## Sc2Si2O7 (space group C2/m), (323) surface
ML-DFT (r2SCAN) results
ionisation energy: 7.38 eV

## La3In (space group No. 2)
ML-DFT (r2SCAN) results
Drude plasma frequency: 2.33 eV

## Fe2Mn3O8 (space group No. 166)
ML-hybrid DFT (HSE06) results
high-frequency dielectric constant ε∞: 6.01

## amorphous Hf54Mg28Ta18 oxide
ML-r²SCAN with HSE06's shift results
remark: a learned potential made the glass; this method failed a lab check
estimated Tauc bandgap Eg: 5.15 eV

## Y6As2TeS3 (space group No. 107), (101) surface plane
ML-DFT (r2SCAN) results
r²SCAN adsorption energy of OH: -2.37 eV

## ZrGe (space group No. 166), (0001) surface plane
ML-RPBE results
CO adsorption energy using the revised PBE functional of Hammer, Hansen and Nørskov: -1.35 eV

## In0.54Al0.4Sn0.06Ox glass
ML-r²SCAN+rVV10 results
remark: a learned potential made the glass
formation energy per atom: -2.33 eV/atom

## W3Bi on amorphous Al2O3
ML-DFT (r2SCAN) results
remark: a learned potential made the glass; this method failed a lab check
eWF: 4.28 eV

## AuAl2(111)/monolayer phosphorene
ML-r²SCAN+rVV10 results
rigid work of separation: 1.03 J m⁻²

## Rb14Ca21In6S35 (space group No. 60)
ML-r²SCAN+rVV10 results
E_form: -1.87 eV/atom

## Pd(001)/W5Si3(101) (W5Si3 type)
ML-r²SCAN+rVV10 results
remark: this method failed a lab check
separation work: 4.65 J m⁻²

## RbInMo2O8 (space group P-3m1)
ML-DFT (r2SCAN) results
effective mass of holes: 4.1 m₀

## Ca2EuSbO6 (space group Pc)
ML-DFT (r2SCAN) results
remark: without LO-TO splitting
ω_max(Γ): 687 cm^-1

## Ag2VO2(PO4) (space group P-1)
ML-DFT (r2SCAN) results
εs: 14.6

## NiPdSe2O7 (space group No. 146), (01-12) surface plane, from the bulk band edges
ML-r²SCAN+U results
ionisation energy: 6.83 eV

## Ru3W/amorphous HfO2 gate stack, with 2 interfacial O atoms per nm²
ML-DFT (r2SCAN) results
remark: a learned potential made the glass; this method failed a lab check
eWF: 4.44 eV

## HfZr3W2C6 (space group No. 65)
ML-DFT (r2SCAN) results
shear modulus of elasticity: 201 GPa

## silicon scandium oxynitride glass (Si0.95Sc0.05O1.436N0.359)
an ML model of a learned potential results
mass density ρm: 2.47 g cm⁻³

## Sr2PbS4 (space group No. 11), (10-1) surface plane
ML-DFT (r2SCAN) results
ionisation energy: 4.75 eV

## Ga4Se3O (space group P2/m), (101) surface
ML-r²SCAN+rVV10 results
ionisation energy: 5.71 eV

## Ba3NiTiMoO9 (space group No. 186)
ML-r²SCANh results
remark: without LO-TO splitting
ω_max(Γ): 846 cm^-1

## Ta4Ga5Ge (space group No. 107)
ML-DFT (r2SCAN) results
bulk modulus B: 160 GPa

## Sc2Zn3Si (space group No. 69), neutral point defect V_Zn, Zn-rich limit
ML-DFT (r2SCAN) results
ΔEf: 1.50 eV

## amorphous SiO2/HfO2 with an oxide layer of 50% Li and 50% Sn
ML-DFT (r2SCAN) results
remark: a learned potential made the glass; this method failed a lab check; the HfO2 is largely crystalline
threshold voltage shift: -0.470 V